Learned estimates of DFT results for known or invented materials (not first-principles results).

With ML-r2SCAN, we obtain for cubic Cr2In6Ni7Pt2 (Im-3m, No. 229) a min(E_non-FM) − EFM of -14 meV per magnetic atom. Calculations on tetragonal RbHg2AlS4 (I-4, No. 82) with ML-r2SCAN+rVV10 yield an estimated min. direct gap of 1.77 eV. Calculations on KMg2Cd2Sb3 (P63/mmc) with ML-r2SCAN+rVV10 shifted to the HSE06 gap yield a threshold energy for direct absorption of 1 per micrometer of 1.00 eV. With ML-r2SCAN, we obtain for Sr2CuZn4Ga3 (P-4m2) a mean sound velocity vm of 2.45 km/s.